Rough figures, taken from calculations and perturbed at random.

Estimated E_bind (Mg_Hf[0] + N_O[5+] → (Mg_Hf-N_O)[5+], positive means attraction) for Mg on Hf's site next to N on O's site in HfO2 (Pca21) (remark: the host may rearrange around Mg_Hf–N_O(+5); Mg_Hf–N_O(+5) may not be converged; the host may rearrange around Mg_Hf(0); the host may rearrange around N_O(+5); N_O(+5) may not be converged) (approximate HSE06 hybrid DFT): 2.70 eV.
Approximate r2SCAN meta-GGA | the (Zr_Y + Zr_Y) complex in cubic Y₂O₃ (Ia-3, cubic) | E_bind (Zr_Y[1−] + Zr_Y[1−] → (Zr_Y-Zr_Y)[2−], positive means attraction) | about 0.11 eV
With the approximate HSE06 hybrid DFT functional, the E_bind (Si_Ge[0] + Sn_Ge[0] → (Si_Ge-Sn_Ge)[0], positive means attraction) for the (Sn_Ge + Si_Ge) complex in diamond-cubic Ge (Fd-3m, cubic) works out to about 0.06 eV.
Method: approximate r2SCAN meta-GGA; property: E_bind (Ga_Zr[1−] + Ta_Zr[1+] → (Ga_Zr-Ta_Zr)[0], positive means attraction); structure: Ga on Zr's site next to Ta on Zr's site in monoclinic ZrO2 (P21/c); value: 0.39 eV.
Next is the (Fᵢ + Sn_Ga) complex in InGaZnO₄ (P2/m, monoclinic, alloy with ordered site occupancy) (remark: F_i can rearrange into a lower defect), where approximate PBE0 puts the E_bind (Sn_Ga[1+] + Fᵢ[0] → (Sn_Ga-Fᵢ)[1+], positive means attraction) at about 0.65 eV.
The short answer is that the approximate r2SCAN meta-GGA E_bind (C_N[0] + Mg_Si[2−] → (C_N-Mg_Si)[2−], positive means attraction) for the (Mg_Si + C_N) complex in beta-Si₃N₄ (remark: C_N–Mg_Si can rearrange into a lower defect) is -0.67 eV.
The predicted E_bind (N_O[1−] + Zr_Ga[1+] → (N_O-Zr_Ga)[0], positive means attraction) for N on O's site next to Zr on Ga's site in beta-Ga2O3 (C2/m), using approximate r2SCAN meta-GGA, is 0.79 eV.
Here the E_bind (Sr_Hf[2−] + Hᵢ[1+] → (Sr_Hf-Hᵢ)[1−], positive means attraction) for the (Hᵢ + Sr_Hf) complex in monoclinic HfO₂ is given by approximate HSE06 hybrid DFT as about 0.8 eV.
What does approximate r2SCAN meta-GGA give for the E_bind (Li_Zn[1−] + v_Zn[0] → (Li_Zn-v_Zn)[1−], positive means attraction) of the (v_Zn + Li_Zn) complex in zinc-blende ZnSe (remark: Li_Zn–v_Zn can rearrange into a lower defect)? about 0.10 eV.
